Surrogate-model predictions

According to ML-estimated HSE, C_O–V_Si in zircon-type HfSiO4 (remark: shallow levels aren't counted) has a transition level (6-/3-) above Ev of 5.36 eV.
At the ML-predicted HSE level, Lu interstitial migration in Si (1+ charge state) shows a migration barrier of 1.76 eV.
According to ML-estimated HSE, a pair made of a C vacancy and an interstitial vanadium atom in C [Fd-3m] (remark: shallow levels aren't counted) has a double donor level (1+/2+) below Ec of 4.93 eV.
According to ML-HSE, Sc_Si–Sn_Si in quartz (SiO2) [P3221] has an association energy (EF = Ev + Eg/2, energy released on pairing) of -0.12 eV.
According to surrogate HSE, Ga_S–Mn_i in 2H-MoS2 has an association energy (Ga_S′ + Mn_i^•• ⇌ (Ga_S–Mn_i)^•, energy released on pairing) of 1.5 eV.
According to ML-estimated HSE, Hf interstitial migration in zircon-type ZrSiO4 (4+ charge state) has a migration barrier of 1.13 eV.
At the estimated HSE level, B_Hf–La_Hf in ferroelectric orthorhombic HfO2 (remark: shallow levels aren't counted) shows a double donor level (1+/2+) above Ev of 0.52 eV.
At the surrogate r²SCAN level, vacancy-mediated F diffusion on the Ti sublattice in C54 TiSi2 shows a migration barrier of 3.81 eV.
At the ML-HSE level, C_Cd–Cu_i in CdTe shows an association energy (EF = Ev + Eg/2, energy released on pairing) of 0.19 eV.
At the ML-estimated HSE level, Al on Ge's site next to In on Ge's site in diamond-cubic Ge [Fd-3m] shows an association energy (p-type limit, EF = Ev, energy released on pairing) of -0.12 eV.
At the estimated HSE level, Be on Ga's site next to Hf on Ga's site in wurtzite GaN [P63mc] shows an association energy (Be_Ga′ + Hf_Ga^• ⇌ (Be_Ga–Hf_Ga)^×, energy released on pairing) of 0.59 eV.
According to ML-predicted HSE, Fe_Al–C_i in theta-Al2O3 [C2/m] (remark: shallow levels aren't counted) has a triple donor level (2+/3+) above Ev of 0.3 eV.